Approximate values from a learned model for materials that may not exist (not first-principles results):

Q: What does ML-r2SCAN+rVV10 give for a-Si31.9Sc3.2O57.8N7.1 (remark: a learned potential made the glass)?
A: The formation energy per atom (E_form) is -2.77 eV/atom.

Q: What does ML-r2SCAN+rVV10 give for a-Si-Nb (9 at.% Nb, balance Si) (remark: a learned potential made the glass)?
A: The formation energy per atom (E_form) is 0.22 eV/atom.

Task: estimate the ML-r2SCAN+rVV10 result for a-Zr18.3Hf12.7Bi8.8O30.1N30.1 (remark: a learned potential made the glass).
Answer: formation energy per atom (E_form) -2.32 eV/atom

Task: estimate the ML-r2SCAN+rVV10 result for amorphous Si75Ir17P8 at 2.655 g/cm³ (remark: a learned potential made the glass).
Answer: formation energy per atom (E_form) -0.05 eV/atom

Task: estimate the ML-r2SCAN+rVV10 result for amorphous Te87Mo13 oxide (remark: a learned potential made the glass).
Answer: formation energy per atom (E_form) -1.27 eV/atom

Task: estimate the ML-r2SCAN+rVV10 result for a-Y-Nb-O (cation ratio Y:Nb = 91:9) (remark: a learned potential made the glass).
Answer: formation energy per atom (E_form) -3.74 eV/atom

Task: estimate the ML-r2SCAN+rVV10 result for amorphous Te62Ba31Zr7 oxide (remark: a learned potential made the glass).
Answer: formation energy per atom (E_form) -1.90 eV/atom

Q: What does ML-r2SCAN+rVV10 give for amorphous La9S71Te13Se7 (remark: a learned potential made the glass)?
A: The formation energy per atom (E_form) is -0.18 eV/atom.

Task: estimate the ML-DFT-r2SCAN result for amorphous Ni-W-P alloy (17 at.% W and 6 at.% P, balance Ni) (remark: a learned potential made the glass).
Answer: formation energy per atom (E_form) 0.02 eV/atom

Task: estimate the ML-r2SCAN+rVV10 result for amorphous C63H28Si9 at 2.568 g/cm³ (remark: a learned potential made the glass).
Answer: formation energy per atom (E_form) 0.35 eV/atom

Task: estimate the ML-r2SCAN+rVV10 result for a-In-Zn-Ga-Sn-O (cation ratio In:Zn:Ga:Sn = 38:26:23:13) (remark: a learned potential made the glass).
Answer: formation energy per atom (E_form) -1.78 eV/atom

Q: What does ML-r2SCAN+rVV10 give for amorphous Ge83Al8In9 oxide (remark: a learned potential made the glass)?
A: The formation energy per atom (E_form) is -1.80 eV/atom.

Q: What does ML-r2SCAN+rVV10 give for amorphous Sb39Sn10Se51 (remark: a learned potential made the glass)?
A: The formation energy per atom (E_form) is -0.18 eV/atom.

Task: estimate the ML-DFT-r2SCAN result for amorphous Fe-Ni-P-Ta alloy (7 at.% Ni, 4 at.% P and 4 at.% Ta, balance Fe) (remark: a learned potential made the glass).
Answer: formation energy per atom (E_form) 0.07 eV/atom

Q: What does ML-r2SCAN+rVV10 give for a-W-B-Na-Zr-O (cation ratio W:B:Na:Zr = 33:30:24:13) (remark: a learned potential made the glass)?
A: The formation energy per atom (E_form) is -2.51 eV/atom.

Q: What does ML-r2SCAN+rVV10 give for amorphous Ni72Y28 oxide (remark: a learned potential made the glass)?
A: The formation energy per atom (E_form) is -2.25 eV/atom.

Task: estimate the ML-DFT-r2SCAN result for amorphous Co54P22Si21Ta3 (remark: a learned potential made the glass).
Answer: formation energy per atom (E_form) -0.29 eV/atom

Task: estimate the ML-DFT-r2SCAN result for amorphous Ni-Al-Zr alloy (9 at.% Al and 6 at.% Zr, balance Ni) (remark: a learned potential made the glass).
Answer: formation energy per atom (E_form) -0.11 eV/atom

Q: What does ML-r2SCAN+rVV10 give for a-Ti-Te-Na-O (cation ratio Ti:Te:Na = 63:21:16) (remark: a learned potential made the glass)?
A: The formation energy per atom (E_form) is -2.71 eV/atom.

Q: What does ML-r2SCAN+rVV10 give for a-Si-Mg-Ta-O (cation ratio Si:Mg:Ta = 64:28:8) (remark: a learned potential made the glass)?
A: The formation energy per atom (E_form) is -2.97 eV/atom.

Q: What does ML-r2SCAN+rVV10 give for a-Al-Zr-Ti-O (cation ratio Al:Zr:Ti = 56:31:13) (remark: a learned potential made the glass)?
A: The formation energy per atom (E_form) is -3.38 eV/atom.

Q: What does ML-r2SCAN+rVV10 give for amorphous Si65S20Ge15 oxide (remark: a learned potential made the glass)?
A: The formation energy per atom (E_form) is -2.55 eV/atom.

Task: estimate the ML-r2SCAN+rVV10 result for a-Hf17.5Y12.8P6.2O50.8N12.7 (remark: a learned potential made the glass).
Answer: formation energy per atom (E_form) -3.20 eV/atom

Task: estimate the ML-r2SCAN+rVV10 result for a-Si-B-P-O (cation ratio Si:B:P = 63:24:13) (remark: a learned potential made the glass).
Answer: formation energy per atom (E_form) -2.77 eV/atom